Estimates for ideal, clean interfaces

## ScAl3(111) (Pm-3m)/MgAl2C2(0001) (P-3m1) junction
ML-r2SCAN+rVV10 results
remark: this method failed a lab check: work of separation
work of separation (WoS): 1.67 J/m^2

## Nb5Te4(100) (I4/m)/Ni2Si(100) (Pnma) junction
ML-r2SCAN+rVV10 results
work of separation (WoS): 1.25 J/m^2

## ZrNi3(0001) (P63/mmc)/YCu5(0001) (P6/mmm) junction
ML-r2SCAN+rVV10 results
work of separation (WoS): 3.67 J/m^2

## Zr2Ni(101) (I4/mcm)/YIr2(110) (Fd-3m) junction
ML-r2SCAN+rVV10 results
work of separation (WoS): 4.8 J/m^2

## SrGeTeO6(0001) (P312)/Si(111) (Fd-3m) junction
ML-r2SCAN+rVV10 results
work of separation (WoS): 0.47 J/m^2

## LaTaO4(001) (P21/c)/KErTe2(10-14) (R-3m) junction
ML-r2SCAN+rVV10 results
work of separation (WoS): 0.73 J/m^2

## Imm2 Cu2SnTe3(010) on I4/mmm TaNi2(112)
ML-r2SCAN+rVV10 results
work of separation (WoS): 2.39 J/m^2

## CoGe(001) (C2/m)/Ba2PbO4(001) (I4/mmm) junction
ML-r2SCAN+rVV10 results
remark: this method failed a lab check: work of separation
work of separation (WoS): 1.76 J/m^2

## Immm V3B4(110) on P4/mmm NbRu(101)
ML-r2SCAN+rVV10 results
work of separation (WoS): 4.65 J/m^2

## Li(110) (Im-3m)/Ag(100) (Fm-3m) junction
ML-r2SCAN+rVV10 results
work of separation (WoS): 2.01 J/m^2

## SrTl(110) (Pm-3m)/Fe3Al(110) (Fm-3m) junction
ML-r2SCAN+rVV10 results
work of separation (WoS): 2.24 J/m^2

## RuSi(110) (P213)/BP(110) (F-43m) junction
ML-r2SCAN+rVV10 results
work of separation (WoS): 2.63 J/m^2

## Ba2ZrO4(001) (I4/mmm)/BaZnOS(010) (Cmcm) junction
ML-r2SCAN+rVV10 results
work of separation (WoS): 0.4 J/m^2

## ScRh3(110) (Pm-3m)/MgAg(111) (Pm-3m) junction
ML-r2SCAN+rVV10 results
work of separation (WoS): 3.4 J/m^2

## Cu2SiSe3(010) (Cc)/PrScO3(100) (Pnma) junction
ML-r2SCAN+rVV10 results
work of separation (WoS): 1.33 J/m^2

## Ag(110) (Fm-3m)/Zr5Al3C(10-10) (P63/mcm) junction
ML-r2SCAN+rVV10 results
work of separation (WoS): 2.52 J/m^2

## Sc2Te3(001) (Fddd)/AlAs(110) (F-43m) junction
ML-r2SCAN+rVV10 results
work of separation (WoS): 1.1 J/m^2

## Fe3Al2Si4(010) (Cmcm)/Na(110) (Im-3m) junction
ML-r2SCAN+rVV10 results
work of separation (WoS): 1.34 J/m^2

## Ta(111) (Im-3m)/Mo3Ge(111) (Pm-3n) junction
ML-r2SCAN+rVV10 results
work of separation (WoS): 5.19 J/m^2

## TlF(100) (Pbcm)/Ga2O3(01-12) (R-3c) junction
ML-r2SCAN+rVV10 results
work of separation (WoS): 0.53 J/m^2

## Co2Si(100) (Pnma)/Pd2Ge(10-10) (P-62m) junction
ML-r2SCAN+rVV10 results
work of separation (WoS): 4.53 J/m^2

## Cmc21 ZrGeTe4(010) on P4/nmm SnO(001)
ML-r2SCAN+rVV10 results
work of separation (WoS): 0.25 J/m^2

## TaO2(110) (P42/mnm)/Pt3Te4(0001) (R-3m) junction
ML-r2SCAN+rVV10 results
work of separation (WoS): 0.58 J/m^2

## Im-3m Mo(111) on R-3c InF3(0001)
ML-r2SCAN+rVV10 results
remark: this method failed a lab check: work of separation
work of separation (WoS): 1.58 J/m^2